crystal & symmetry & method & remark & result \\
\hline
NiCuCsTe4 & I-4, No. 82 & ML-r2SCAN+rVV10 & - & ΔEf -0.35 eV per atom \\
amorphous Te60Si40 oxide & - & ML-r2SCAN+rVV10 & a learned potential made the glass & Young's modulus (Y) 51.4 GPa \\